ML-r²SCAN gives a Sr3(BO3)As(10-12) slab in #194 an ionization energy of 2.24 eV.

ML-r2SCAN+rVV10 predicts that a K9BiP4S16(011) slab in #18 has an ionization energy of 4.63 eV.

ML-r²SCAN gives a KAsP2O8(101) slab in #1 an ionization energy of 7.28 eV.

ML-r²SCAN gives a Tl2SeO4(121) slab in #62 an ionization energy of 6.51 eV.

ML-r²SCAN predicts that a Sc2Al2V2Cu2Pt2O17(10-2) slab in #14 has an ionization energy of 6.35 eV.

ML-r²SCAN gives a Li8N2Se(110) slab in #109 an ionization energy of 3.09 eV.

ML-r2SCAN+rVV10 gives a KBaPdTaO6(110) slab in #216 an ionization energy of 6.28 eV.

ML-r²SCAN gives the (131) surface of Ca5CuO6 in C2/m an ionization energy of 3.82 eV.